These calculated values have been blurred a little, so none is exact

When a Sn–Ta defect pair (Sn_{Hf}–Ta_{Hf}) in monoclinic HfO₂ is calculated with approximate HSE, the binding energy (positive if they attract) (Sn_Hf(-2) + Ta_Hf(+1) → Sn_Hf–Ta_Hf(-1)) is 0.64 eV.